ML-r²SCAN+rVV10 gives P42/mmc PtS(100) on P42/nmc Zn3P2(001) an interface dipole of 1.1 eV.
ML-r²SCAN+rVV10 gives RuB2(110) deposited on Cu2O(111), fit 2 an interface dipole of 0.8 eV.